Estimates, from a fitted model

ML-estimated formation enthalpy [eV/atom]
ytterbium(II) iodide | -1.7
Rh17Si4 | -0.36
Sr4Sb2Se (I4/mmm) | -1.4
Rb3SbO3 | -1.7
HfCo2Si | -0.68
Eu2SiSe4 | -1.6
SiNi2S4 | -0.63
Os2Tb | -0.27
Cu3SbSi3 | 0.00
LiPrH4 | -0.58
NaH0.8F0.2 (Fm-3m, #225) | -0.8
EuBr2 | -2.4
Cu0.49In0.51Dy2Se4 | -1.6
Hf3Sb2 (R-3m) | -0.67
Fe4O | -0.40
SrSi4Ni3Pd | -0.56
Ho2O6Cr | -3.0
Cr2Sc | 0.01
PbCuNi2 | 0.00
O4SSr2 | -2.7
Y2TeO2 | -3.3
Cu2NiSnS4 | -0.45
Nd2ZnO4 | -3.2
Sr5CrO8 | -2.9